Estimated by a model fitted to DFT

| crystal | theory | remark | work of separation [J/m²] |
|---|---|---|---|
| P6422 TaSi2(10-10) on P4/mcc NbTe4(100) | ML-predicted r²SCAN+rVV10 | - | 1.5 |
| HfIr3(110) [Pm-3m]/Ga2Te5(101) [I4/m] stack | ML-predicted r²SCAN+rVV10 | this method failed a lab check: work of separation | 2.9 |